Surrogate-model predictions

At the estimated r2SCAN+rVV10 level, CdBr₂(0001) [P6₃mc] deposited on ZrSe₂(0001) [P3̄m1] shows a work of separation of 0.24 J/m2.
According to estimated r2SCAN+rVV10, Nb₆C₅(021) [C2/m] deposited on Fe(110) [Im3̄m] has a work of separation of 3.17 J/m2.
According to estimated r2SCAN+rVV10, MgAu(110) [Pm3̄m] deposited on NbTe₄(100) [P4/mcc] has a work of separation of 0.89 J/m2.
According to estimated r2SCAN+rVV10, Ta₂Ni(110) [I4/mcm] deposited on KLaO₂(0001) [R3̄m] (remark: this method failed a lab check: work of separation) has a work of separation of 0.59 J/m2.
At the estimated r2SCAN+rVV10 level, TaGe₂(0001) [P6₂22] deposited on Na₃P(101̄0) [P6₃/mmc] (remark: this method failed a lab check: work of separation) shows a work of separation of 1.08 J/m2.
At the estimated r2SCAN+rVV10 level, Pnnm CrB4(100) on P63/mmc Mg(0001) shows a work of separation of 2.97 J/m2.
At the estimated r2SCAN+rVV10 level, LaAsTe(001) [Pnma] deposited on TlBiS₂(101̄4) [R3̄m] shows a work of separation of 0.8 J/m2.
According to estimated r2SCAN+rVV10, BaAg₅(0001) [P6/mmm] deposited on AuSn(0001) [P6₃/mmc] has a work of separation of 2 J/m2.
At the estimated r2SCAN+rVV10 level, Hf₂Ge(112) [I4/mcm] deposited on CdTe(111)A [F4̄3m] (remark: this method failed a lab check: work of separation) shows a work of separation of 1.55 J/m2.
According to estimated r2SCAN+rVV10, RbI(110) [Fm3̄m] deposited on Ba₂HfS₄(110) [I4/mmm] has a work of separation of 0.34 J/m2.
According to estimated r2SCAN+rVV10, ScPd₃(111) [Pm3̄m] deposited on Pt₂Si(112) [I4/mmm] has a work of separation of 3.31 J/m2.
According to estimated r2SCAN+rVV10, SrPd₂(110) [Fd3̄m] deposited on FeP₂(101) [Pnnm] (remark: this method failed a lab check: work of separation) has a work of separation of 2.55 J/m2.
According to estimated r2SCAN+rVV10, Pd(100) [Fm3̄m] deposited on Zr₃Si(100) [P4₂/n] has a work of separation of 4.77 J/m2.
At the estimated r2SCAN+rVV10 level, P4/mmm TiAl(101) on I-42d ZnSnAs2(110) (remark: this method failed a lab check: work of separation) shows a work of separation of 1.82 J/m2.
According to estimated r2SCAN+rVV10, TbZn(100) [Pm3̄m] deposited on PbSe(100) [Fm3̄m] (remark: this method failed a lab check: work of separation) has a work of separation of 2.12 J/m2.
According to estimated r2SCAN+rVV10, MoS₂(0001) [P6₃/mmc] deposited on AlPO₄(101̄0) [P3₁21] has a work of separation of 0.21 J/m2.